Calculated results with some random noise added

Compound, Space group, System, Method, Remark, Result
baddeleyite-type HfO2, -, H-Sr pair (H_i–Sr_Hf), approximate hybrid DFT (HSE06), the host may rearrange around Sr_Hf–H_i(+1); the host may rearrange around Sr_Hf(0), E_bind (positive means attraction) for Sr_Hf (q = 0) + H_i (q = +1) -> (Sr_Hf–H_i) (q = +1) 0.12 eV
hexagonal La2O3, No. 164, O-Y pair (O_i–Y_La), approximate hybrid DFT (HSE06), -, E_bind (positive means attraction) for Y_La (q = 0) + O_i (q = 0) -> (Y_La–O_i) (q = 0) 0.48 eV
4H-SiC, P63mc, P on C's site next to a vacancy of Si, approximate hybrid DFT (HSE06), P_C–v_Si can rearrange into a lower defect; v_Si(-4) may not be converged; v_Si can rearrange into a lower defect, E_bind (positive means attraction) for Fermi energy at the conduction band edge 3.85 eV
HfSiO4, No. 141, Ti-N pair (TiHf–NO), approximate hybrid DFT (HSE06), -, E_bind (positive means attraction) for Fermi energy at mid-gap 0.39 eV